Formula	Space group	Method	Valence-band hole effective mass [m0]
Ba2HoTaO6 (barium holmium tantalate)	Fm-3m	ML-r²SCAN	2.2
CsBaSb	P4/nmm	ML-r2SCAN+rVV10	1.2
LaCo2AlO5	Cmcm	ML-r2SCAN+U	5
Ba6Sb3N	P21/c	ML-r2SCAN+rVV10	1.8
Ca2Nb2Cu3As2Br2O14	R3	ML-r2SCAN+U	6
PuTh3Cd4Cl24	Cmmm	ML-r2SCAN+rVV10	4
FeAg3Au2Br12	P4/mmm	ML-r2SCAN+rVV10	1.2
MgSc(CN2)N	P2_1/m	ML-r²SCAN	1.1
Cs3KNaAgBi2	P3m1	ML-r2SCAN+rVV10	2.1
Na2Au8Se7	P-1	ML-r²SCAN	1.1
Na2RbPaS4	P2/m	ML-r2SCAN+rVV10	1.7
C13H14Br2Ti	C2/c	ML-r2SCAN+rVV10	6
TaNbFe2Sb2	Pm	ML-r²SCAN	1.0
Ba7SiO4(GaO3)3Br	P6_3mc	ML-r²SCAN	12
MnCr4CoO7	P21/m	ML-r2SCAN+U	7
Na5ErMo4O16	I4_1/a	ML-r²SCAN	13